Surrogate-model predictions

## hexagonal CuScO2(10-10) deposited on cubic SiGe(110)
estimated r2SCAN+rVV10 results
ideal work of separation: 1.02 J/m²